cubic ScPdSb(110)/cubic cesium lead fluoride (100) heterojunction
functional: ML-r2SCAN+rVV10 with HSE06 band edges
valence band offset of ScPdSb with respect to CsPbF3: 2.21 eV

CoMnGaSe4 [P4122]
functional: ML-r²SCAN
estimated band-gap energy: 0.00 eV

bilayer RhSCl
functional: ML-r2SCAN+rVV10
remark: this method failed a lab check
interfacial work of separation: 0.276 J m-2

YAl3Rh2 [Fmm2]
functional: ML-r²SCAN
bulk modulus: 127 GPa

NaV2(SO3)2(OH)·H2O [P-1]
functional: ML-r2SCAN+U+rVV10
hole effective mass: 6.7 m_e

potassium tantalate/BiAlxSc1−xO3 (x = 0.25) interface grown on SrTiO3(001)
functional: an ML model of a dielectric-dependent hybrid + spin-orbit coupling
remark: this method failed a lab check
conduction band offset of BiAl0.25Sc0.75O3 with respect to KTaO3: 0.64 eV

Ba2NiO6U [Fm-3m]
functional: ML-r²SCAN
electron band mass: 22.0 m_e

orthorhombic AlGaN2(100) [wurtzite (11-20)] covered by tetragonal MnGa(001)
functional: ML-r2SCAN+rVV10 with HSE06 band edges
remark: this method failed a lab check
electron Schottky barrier: 1.93 eV

RaSrYWO6 [P-1]
functional: ML-r2SCAN+U
shear modulus G: 65 GPa

CdO5Sn2 [Cmcm]
functional: ML-HSE06
ε_inf: 3.68

Al0.5Ga0.5P0.6875Sb0.3125/AlxGa1−xP (x = 0.5) interface grown on Si0.5Ge0.5(001)
functional: ML-HSE06 + spin-orbit coupling
remark: this method failed a lab check
conduction band offset of Al0.5Ga0.5P with respect to Al0.5Ga0.5P0.6875Sb0.3125: -0.22 eV

CIn2S [I-42d]
functional: ML-r2SCAN+rVV10
hole effective mass: 0.87 m_e

amorphous Hf66Nb22Ni12 oxide
functional: ML-r2SCAN with HSE06's shift
remark: a learned potential made the glass; this method failed a lab check
estimated Tauc gap energy ET: 4.32 eV

Ca2W2Si4O11(OH)4·2H2O [C2]
functional: ML-r2SCAN+U and HSE06
ε_inf: 3.06

indium phosphide/AlAs1−xSbx (x = 0.625) interface grown on AlAs0.8125Sb0.1875(001)
functional: ML-HSE06 + spin-orbit coupling
remark: this method failed a lab check
conduction band offset of AlAs0.375Sb0.625 with respect to InP: 0.42 eV

(201)-oriented Au4Ni5Sn surface [P4/m]
functional: ML-r²SCAN
surface energy γ: 1.26 J m-2